| Compound | Space group | Theory | Result |
|---|---|---|---|
| NbV₂Rh | Ama2 | ML-r2SCAN meta-GGA | product of resistivity and electron mean free path along the least favourable axis 15.7 ×10⁻¹⁶ Ω m² |
| Sr2Ir17 | I41/a | ML-r2SCAN meta-GGA | R(450 nm) 64.9 % |